Machine-learning estimates, not calculations

Calculations on the tetragonal ThOS(001)/orthorhombic ZnSb(100) interface with surrogate r2SCAN+rVV10 yield a work of separation of 0.3 J/m².
Calculations on the orthorhombic FeSe2(101)/cubic NaBr(100) interface with surrogate r2SCAN+rVV10 yield a work of separation of 0.5 J/m².